Surrogate-model predictions for real and hypothetical materials

- rhombohedral Y₃Al₃Zn₃Fe₅Ge₆Cl(0001) [R3̄m]: ML-r2SCAN tensile surface stress averaged over directions 0.65 N/m
- tetragonal ordered Sc₂Mg₀.₅Zn₂.₅ [P4/mmm]: ML-r2SCAN absorption of a small sphere in water (700 to 1350 nm) 6.34 μm²/μm³
- GeMn [Pnma]: ML-r2SCAN lowest plasmon 18.2 eV
- orthorhombic rubidium beryllium sulfide (Rb₂BeS₂) [Ibam]: ML-r2SCAN+rVV10 cohesive energy with spin-orbit coupling 3.67 eV/atom
- cubic intermetallic SnHfAu₂ [Fm3̄m]: ML-r2SCAN reflectance (633 nm) 61.9 %
- hexagonal intermetallic Mg₃AuAl₃Sn₂ [P6̄2m]: ML-r2SCAN colour CIELAB (L*) 84.6
- trigonal copper palladium telluride (CuPd₂Te₆) [P3̄1m]: ML-r2SCAN+rVV10 interband ε2 (2 eV) 17.6
- orthorhombic CdHfO₃·H₂O [Amm2]: ML-r2SCAN+rVV10 hole density of states mass 3.77 m_e
- monoclinic C₄H₆CuN₈ [P2₁/c]: ML-r2SCAN+rVV10 shifted to the HSE06 gap Abbe number 30.2
- orthorhombic Ba₄Nb₆In₄GaBi₃ [Pmm2]: ML-r2SCAN states at Fermi level 0.577 per eV per atom
- tetragonal BaTaV₅In₆Mo₄ [P4/mmm]: ML-r2SCAN width of hyperbolic range 0.000 eV
- trigonal Pb₂(BO₃)Br [P321], selenium at the bromine position (Se_Br), in the growth that favours it most: ML-r2SCAN with HSE06 band edges (remark: further charges may be stable) formation energy with Fermi level at valence band top (charge -1) 2.66 eV